Output of a DFT surrogate for known or invented materials (not simulated directly)

ML-r²SCAN predicts that Mg3O2(AsO4) (space group Cmc21) has an average speed of sound of 4.05 km/s.
ML-r²SCAN gives orthorhombic La3CeO4Se3 (space group #38) an average speed of sound of 2.70 km/s.
ML-r²SCAN gives tetragonal Zr4PdAu (space group #81) an average speed of sound of 2.17 km/s.
ML-r²SCAN+rVV10 predicts that orthorhombic Hf5Sc18Ga3S23 (space group #59) has an average speed of sound of 3.92 km/s.
ML-r²SCAN gives trigonal CaMg2Zn5Hg6Rh (space group #164) an average speed of sound of 1.52 km/s.
ML-r²SCAN predicts that trigonal Ni3Zn2Ge (space group #164) has an average speed of sound of 2.42 km/s.
ML-r²SCAN gives orthorhombic LuSGe2 (space group #38) an average speed of sound of 2.84 km/s.
ML-r²SCAN predicts that orthorhombic La7YbGaSi11 (space group #38) has an average speed of sound of 3.19 km/s.